Estimates, from a fitted model

Columns: ML-estimated band gap [eV]; ML-estimated thermal conductivity k [W/(m K)]; ML-estimated Debye θ [kelvins]; ML-estimated compression modulus [gigapascals]; ML-estimated high-frequency dielectric constant
CaCuTeBr is 2.5 1.1 180 36.5 5.7
Co2Ru3O8 is 0.63 6.3 450 194 9.3
BNiFeO4 is 2.3 7.0 600 173 4.33
Rb3Er(AsO4)2 is 5.2 1.7 300 49.1 2.78
K2NaBH6 is 5.1 2.0 370 18.3 2.56
Be1.2Mg1.8Sb2 is 0.61 3.7 280 47.7 12.2
Na0.8Cu0.2Se (P63/mmc) is 1.4 0.8 210 26.0 6.2
Li5GaSe3.96Te0.04 is 3.1 2.6 290 36.2 4.65
Si0.8Sn0.2O2 is 6.0 5.2 560 81 2.57
Sb0.8Cu1.2Se2.01 is 0.8 1.5 200 47.0 14.7
DyClS is 3.5 2.0 230 42.4 4.41
Rb0.7Cs0.3Cd4Ga5S12 is 3.0 1.4 240 37.3 4.92
BaMgOsWO7 is 0.8 2.5 380 136 5.6
RbB5SrO9 is 4.4 2.6 400 40.3 2.53
Li2.1As0.18Se0.82 is 2.9 3.3 410 34.0 4.62
Fe2B0.96S0.04P3O12 is 3.5 4.7 530 68 3.16
Zn0.75Fe0.25OP0.08 is 2.5 3.8 420 132 4.18
Nd1.5Tb0.5Se3 is 1.5 1.0 240 71 8.5
SnZr0.5Mo0.5Se3 is 0.79 1.1 200 38.5 13.3
Cu1.73Ag0.2Zn0.98Si1.03S4 is 3.0 1.5 350 91 6.0
SrEuCoS4 (I4/mmm) is 1.0 1.5 260 58 7.8
Ag2CaHfF7.94Cl0.06 is 5.1 0.80 270 67 2.32
As1.6P0.4Ni3O8 is 3.9 4.9 520 134 3.56
Zr6H2O13 (C2/m) is 5.1 3.3 520 167 4.39
CdIn1.8Tm0.2S4 is 2.3 2.4 240 77 6.0
Cs3Sm(SbS4)2 is 2.2 0.62 160 18.3 4.56
SNb1.5Sb0.5O6 is 3.1 1.8 350 48.5 4.44
KNa3O2 is 3.5 3.7 430 45.7 2.72
Sr0.08Eu0.92Zn2Sb2 is 0.45 2.0 200 43.9 14.6
InGaCaO3.4S0.6 is 3.5 3.6 350 87 3.57
Si0.75Bi0.25B3 is 1.9 22 790 148 9.3
Li2CdSnTe4 is 1.1 1.9 170 27.8 6.8